Gd₁₅In₃Ga₂Pt₅ in No. 119 by ML-r²SCAN+rVV10 => free-carrier plasma frequency 1.5 eV
ThO₂ (111) (fluorite type) covered by CoAl (110) by ML-r²SCAN+rVV10 (remark: this method failed a lab check) => interface separation energy 1.1 J/m²
NbO (110) (niobium monoxide type) covered by Pt (001) by ML-r²SCAN+rVV10 (remark: this method failed a lab check) => interface separation energy 4.2 J/m²
CsTlSe₂ in No. 140, (001) surface plane, from the bulk band edges by ML-r²SCAN+rVV10 => valence band maximum below the vacuum level 4.4 eV